## hexagonal boron nitride (0001) grown on zinc-blende beryllium telluride (111)B, coincidence cell 2
ML-r2SCAN+rVV10 results
remark: this method failed a lab check
work of separation: 0.36 J/m²

## hexagonal gallium(II) sulfide (0001) covered by orthorhombic potassium aurate (011)
ML-r2SCAN+rVV10 with HSE06 band edges results
VBO (KAuO2 − GaS): 0.07 eV

## amorphous aluminum gallium oxynitride (Ga/(Al+Ga) = 0.34, N/(N+O) = 0.34)
ML-r2SCAN results
remark: a learned potential made the glass
predicted gap with tail states: 2.71 eV

## KGdThTe6 [Pnn2]
ML-r2SCAN+rVV10 results
formation energy from the elements: -1.24 eV atom⁻¹

## rhombohedral samarium oxyfluoride, Mg dopant on a Sm site, in the growth that favours it most
ML-r2SCAN with HSE06 band edges results
remark: further charges may be stable
formation energy with the Fermi level at midgap: 0.80 eV

## Na3AgO2 [Ibam], As interstitial, in the growth that favours it most
ML-r2SCAN with HSE06 band edges results
remark: further charges may be stable
formation energy with the Fermi level at midgap: 5.87 eV

## SrHf0.5Sn0.5O3/BiAlO3 heterojunction, pseudomorphic on LaInO3(001)
an ML model of a dielectric-dependent hybrid + spin-orbit coupling results
remark: this method failed a lab check
CBO (BiAlO3 − SrHf0.5Sn0.5O3): -2.85 eV

## ZnGa2TeO6 [C2/c], Zn and O on each other's sites, charge: 0
ML-r2SCAN+U results
swap energy ΔE_swap for two nearby atoms: 5.14 eV

## Y5Bi2InTe12 [C2/c], (11-1) surface plane
ML-r2SCAN results
surface energy per unit area: 0.29 J/m²

## La8RuIrPt2 [P2/m]
ML-r2SCAN results
predicted energy gap: 0.00 eV

## lithium tantalate [R3m], O vacancy defect, in the growth that favours it most
ML-r2SCAN+rVV10 with HSE06 band edges results
remark: further charges may be stable
formation energy with the Fermi level at midgap: -1.25 eV

## molybdenum phosphide/AlGaN2 (10-10) metal-semiconductor junction
ML-r2SCAN results
interface energy: 2.03 J/m²